GaSb channel with an a-Ga0.7Al0.3O0.91N0.39 dielectric by ML-r²SCAN with hybrid band edges (remark: a learned potential made the glass; this method failed a lab check) → barrier height for electrons going from the semiconductor to the insulator 0.44 eV
4H-SiC channel with an a-Sr0.7Ga0.3O0.84N0.21 dielectric by ML-r²SCAN with hybrid band edges (remark: a learned potential made the glass; this method failed a lab check) → barrier height for electrons going from the semiconductor to the insulator -0.66 eV
GaN channel with an a-B0.8Ge0.2O1.6 dielectric by ML-r²SCAN with hybrid band edges (remark: a learned potential made the glass; this method failed a lab check) → barrier height for electrons going from the semiconductor to the insulator 3.57 eV
GaN channel with an a-Sm0.9Ti0.1O1.55 dielectric by ML-r²SCAN with hybrid band edges (remark: a learned potential made the glass; this method failed a lab check; 4f levels left out) → barrier height for electrons going from the semiconductor to the insulator 1.41 eV
AlGaAs2 channel with an a-Ta0.8Tb0.2O2.3 dielectric by ML-r²SCAN with hybrid band edges (remark: a learned potential made the glass; this method failed a lab check; 4f levels left out) → barrier height for electrons going from the semiconductor to the insulator 0.58 eV
GaN channel with an a-Ge0.6Lu0.4O1.8 dielectric by ML-r²SCAN with hybrid band edges (remark: a learned potential made the glass; this method failed a lab check) → barrier height for electrons going from the semiconductor to the insulator 1.21 eV
4H-SiC channel with an a-Sr0.6Ru0.4O1.4 dielectric by ML-r²SCAN with hybrid band edges (remark: a learned potential made the glass; this method failed a lab check) → barrier height for electrons going from the semiconductor to the insulator -0.27 eV
GaP channel with an a-Zr0.7Ti0.3O2 dielectric by ML-r²SCAN with hybrid band edges (remark: a learned potential made the glass; this method failed a lab check) → barrier height for electrons going from the semiconductor to the insulator 0.57 eV